These calculated values have been blurred a little, so none is exact.

The approximate DFT-r2SCAN data give the W_sep (unrelaxed) for the Pb₃Bi/SiO₂ interface (remark: a learned potential made the glass) as about 0.4 J/m^2.
The table lists the approximate DFT-r2SCAN W_sep (unrelaxed) for the Ti₃Ta/HfSiO₄ interface (remark: a learned potential made the glass) as 2.66 J/m^2.
Modelling the Pt₃Mo/HfO₂ interface (remark: a learned potential made the glass) with approximate DFT-r2SCAN, one finds that the W_sep (unrelaxed) is about 1.99 J/m^2.
Turning to the Nb₂CS₂/1L MoSi₂N₄ contact, the approximate r2SCAN+rVV10 Wad (unrelaxed) amounts to 0.50 J/m^2.
With exchange and correlation described by approximate DFT-r2SCAN, the W_sep (unrelaxed) for the crystalline Sc/HfO₂ interface (remark: a learned potential made the glass) is 4.4 J/m^2.
Here the W_sep (unrelaxed) for the Ti/ZrO₂ interface (remark: a learned potential made the glass) is given by approximate DFT-r2SCAN as 5.03 J/m^2.
For the Wad (unrelaxed) of the Tl (0001)/1L WSSe (S side down) contact, approximate r2SCAN+rVV10 yields about 0.4 J/m^2.
In approximate DFT-r2SCAN, the W_sep (unrelaxed) associated with the PdTa/SiO₂ interface (remark: a learned potential made the glass) is about 1.2 J/m^2.
For GaW on amorphous HfSiO4 (remark: a learned potential made the glass), approximate DFT-r2SCAN gives the W_sep (unrelaxed) as about 1.03 J/m^2.
Approximate r2SCAN+rVV10 predicts the Wad (unrelaxed) for the Nb (100)/1L WS₂ contact (remark: the sheet didn't stay whole) to be about 2.4 J/m^2.
Q: What is the approximate DFT-r2SCAN W_sep (unrelaxed) for the Ti₃Al/HfO₂ interface (remark: a learned potential made the glass)? A: about 3.5 J/m^2.
If approximate DFT-r2SCAN is used for Ni3Y on amorphous SiO2 (remark: a learned potential made the glass), the resulting W_sep (unrelaxed) is 1.9 J/m^2.
Estimated W_sep (unrelaxed) for the Mn₃Si/HfO₂ interface (remark: a learned potential made the glass) (approximate DFT-r2SCAN): about 2.7 J/m^2.
Result for the TiSe₂/1L MoS₂ contact, approximate r2SCAN+rVV10 level, Wad (unrelaxed): about 0.3 J/m^2.
At the approximate DFT-r2SCAN level, the W_sep (unrelaxed) for crystalline Ti3ZrN4 on amorphous ZrO2 with 7 O/nm² between them (remark: a learned potential made the glass) is about 4.32 J/m^2.
The approximate r2SCAN+rVV10 data give the Wad (unrelaxed) for the Re (0001)/1L phosphorene contact (remark: the sheet didn't stay whole) as about 3.8 J/m^2.
System: the Ta₃Pt/Al₂O₃ interface (remark: a learned potential made the glass); functional: approximate DFT-r2SCAN; W_sep (unrelaxed): 3.6 J/m^2.
When the crystalline TaYN₂/ZrO₂ interface, interfacial oxygen 7 nm⁻² (remark: a learned potential made the glass) is treated with approximate DFT-r2SCAN, the W_sep (unrelaxed) is about 4.32 J/m^2.
